Properties predicted by machine learning for possibly hypothetical materials (not calculations).

RuAsS in P21/c, (001) surface | ML-r2SCAN meta-GGA | estimated band gap at the surface: 0.01 eV
(100)-oriented triclinic BaN8 surface in P-1, #2 | ML-r2SCAN meta-GGA | estimated band gap at the surface: 3.81 eV